All results below come from a machine-learned surrogate that estimates what the named method would give; none is a calculation or measurement. Some random noise has been added.

If ML-predicted r²SCAN+rVV10 is used for an interface holding 11.4 atoms/nm² of Cr between CuZn(110) and WSi₂(001) (remark: this method has passed no lab check, and failed one on pairs that react), the resulting separation energy per unit area (after relaxation, impurity kept on the side that minimizes the energy) is 3.92 J/m^2.
For Sb(0001) on Ta₂O₅(100) with Cl at 13.1 atoms per nm² where the two meet (remark: not checked against measurements), we find the ML-predicted r²SCAN relaxed adhesion energy (work per area to split the interface, minimized over which surface keeps the impurity) to be 0.1 J/m^2.
The ML-predicted r²SCAN+rVV10 work of adhesion (energy per area to part the interface into relaxed surfaces, leaving the impurity where the energy is lower) for an interface holding Cl at 2/3 monolayer coverage between AgMg(110) and MoB₂(101̄4) (remark: this method has passed no lab check, and failed one on pairs that react) is 0.7 J/m^2.
We consider Sb(0001) on rutile-type TiO₂(110) with a sheet density of 8.4e14 O atoms per cm² between them (remark: this method failed a lab check: a work of adhesion's change between two substrates), for which the ML-predicted r²SCAN+rVV10 relaxed work of adhesion is about 0.5 J/m^2.
Within ML-predicted r²SCAN, the relaxed separation work for the Rh(001)/PdCoO₂(011̄2) interface after the addition of an amount of N equivalent to 1/3 ML (remark: not checked against measurements) comes to 1.31 J/m^2.
Our ML-predicted r²SCAN estimate of the relaxed separation energy per unit area for Hf(0001)/Hf-terminated HfB₂(0001) with N at a coverage of 0.57 ML between film and substrate (remark: not checked against measurements) is about 4.7 J/m^2.
Modelling a film of W(110) on LaPO₄(010) with Cl at a dose of 7.0e14 cm^-2 at the interface (remark: this method failed a lab check: a work of adhesion's change between two substrates) with ML-predicted r²SCAN+rVV10, one finds that the interfacial work of separation (both surfaces relaxed, impurity retained by the one that binds it more strongly) is 0.4 J/m^2.
The relaxed separation energy per unit area that ML-predicted r²SCAN assigns to the Sb(0001)/Si-terminated W₅Si₃(110) interface after the addition of an amount of N equivalent to 1/2 ML (remark: not checked against measurements) is 0.33 J/m^2.
The impurity-modified work of separation that ML-predicted r²SCAN+rVV10 assigns to Ga(010) bonded to corundum-type Al₂O₃(011̄2) with O at an areal density of 13.4 nm^-2 in between (remark: this method failed a lab check: a work of adhesion's change between two substrates) is 1.9 J/m^2.
Here the film-substrate work of separation (including relaxation, with the impurity remaining on the surface where it is more stable) for the Pd(111)/BaO(001) junction incorporating 11.7 atoms of C per square nanometre (remark: this method failed a lab check: a work of adhesion's change between two substrates) is given by ML-predicted r²SCAN+rVV10 as 2.0 J/m^2.
What does ML-predicted r²SCAN+rVV10 give for the work of adhesion (energy per area to part the interface into relaxed surfaces, leaving the impurity where the energy is lower) of the Ru(0001)/NbC(001) stack with a sheet density of 2.9e14 S atoms per cm² between the layers (remark: this method has passed no lab check, and failed one on pairs that react)? 2.0 J/m^2.
